Compound	Symmetry	Functional	Result
monoclinic LaTh₆Zr₆Al₄Co	C2/m	ML-r²SCAN	hydrostatic bulk modulus 72 GPa
tetragonal Ca₃Fe₃P₂Ir₃Pt	P4/mmm	ML-r²SCAN	resistivity times mean free path 35 ×10⁻¹⁶ Ω m²